Estimated by a model fitted to DFT

Compound  Space group  System  Method  Remark  Result
SiC  F-43m  Cl atom at an interstitial site [+3], 3C  ML-estimated r2SCAN  -  activation energy for migration 2.63 eV
monoclinic ZrO2  -  N-on-O substitution in the first coordination shell of a single S atom replacing O  ML-HSE06  -  pair binding energy for a Fermi level at the host's own trapped hole's level -3.28 eV
HfZrO4  Pc  nearest-neighbor pair of Y on the Hf site and Br on the O site, an ordered alloy  surrogate HSE06  -  Fermi-level-dependent binding energy at the host's own trapped hole's level 0.35 eV
monoclinic HfO2  -  Re_Hf-Te_O complex  ML-predicted HSE06  shallow levels aren't counted  +1/0 level, VBM-referenced 3.55 eV
alpha-quartz SiO2  P3221  P_Si-H_i pair  surrogate HSE06  -  binding energy (positive if they attract) (P_Si(+1) + H_i(-1) → P_Si–H_i(0)) 2.45 eV
CdTe  F-43m  N(i) carrying total charge +1, zinc-blende  ML-estimated HSE06  -  kinetic barrier to long-range diffusion 1.02 eV
α-Al2O3  -  P at a site normally held by Al and K on the Al sublattice on neighbouring sites  ML-HSE06  -  binding energy (positive if they attract) (K_Al(-2) + P_Al(-4) → K_Al–P_Al(-6)) -1.36 eV
β-Ga2O3  -  nearest-neighbour configuration of a vacant Ga site and Na substituting for Ga  ML-HSE06  -  equilibrium binding energy at mid-gap 0.28 eV
rutile (TiO2)  -  nearest-neighbour pair of an extra Cu atom between lattice sites and interstitial Li  ML-HSE06  shallow levels aren't counted  transition level below conduction band (+4/+3) 3.1 eV
zinc-blende SiGe  -  nearest-neighbour pair of Sn at a site normally held by Ge and substitutional Bi on the Si site, an ordered alloy  ML-predicted HSE06  -  energy released by the reaction Bi_Si(-1) + Sn_Ge(0) → Bi_Si–Sn_Ge(-1) 0.03 eV
ZnSe  -  Ni_Zn-V_Zn pair with charge 0, zinc-blende  surrogate r2SCAN  -  migration barrier 1.55 eV
zinc-blende InP  -  arsenic atom occupying an indium site paired with a Cd_In substitution  estimated HSE06  -  reaction energy gain for As_In(0) + Cd_In(-1) → As_In–Cd_In(-1) 0.1 eV
wurtzite ZnO  -  extra N atom between lattice sites and interstitial Li side by side  ML-predicted HSE06  shallow levels aren't counted  position of the +1/0 level above the VBM 1.04 eV
InGaZnO4  P2/m  K replacing an In atom beside Hf at a Ga site, an ordered alloy  ML-HSE06  -  binding energy (positive if they attract) (between neutral defects) 2.59 eV
zinc-blende GaAs  -  nearest-neighbor pair of an extra, interstitial Mn atom and C at an As site  estimated HSE06  -  binding energy at E_F = mid-gap 0.61 eV
A-La2O3  -  La interstitial beside W substituting for La  ML-estimated HSE06  -  complex binding energy, W_La(-2) + La_i(+1) → W_La–La_i(-1) 2.55 eV
Si  Fd-3m  0 state of Fe on the Si site paired with a Si vacancy, diamond-cubic  ML-predicted HSE06  -  rate-limiting migration barrier 1.32 eV
bixbyite Sc2O3  -  P_O substitution next to the Sc vacancy  ML-HSE06  -  binding energy of the pair in charge state -4 -0.12 eV
β-Si3N4  -  nearest-neighbor pair of a Si_N substitution and La in place of one Si atom  surrogate HSE06  shallow levels aren't counted  transition level above valence band (+1/0) 2.23 eV
tetragonal SrTiO3  -  C_Sr-Hf_Sr complex  ML-predicted HSE06  -  binding energy (positive if they attract) (C_Sr(+2) + Hf_Sr(+2) → C_Sr–Hf_Sr(+4)) 0.45 eV
wurtzite AlN  P63mc  nearest-neighbor pair of Ta replacing an Al atom and a Ge atom occupying an Al site  surrogate HSE06  -  pair binding energy at total charge -1 1.22 eV
rutile SnO2  -  antimony at a tin site paired with yttrium substituting for tin  ML-HSE06  shallow levels aren't counted  energy of the +1/0 transition above the valence band top 0.41 eV
rutile GeO2  P42/mnm  Al on Ge's site next to Lu on Ge's site  estimated HSE06  shallow levels aren't counted  CBM-referenced depth of ε(0/-1) 2.95 eV
ZnTe  F-43m  substitutional C on the Te site immediately neighbouring one P atom in place of a host Te atom  ML-predicted HSE06  -  binding energy (Fermi level at the conduction band's bottom) -0.47 eV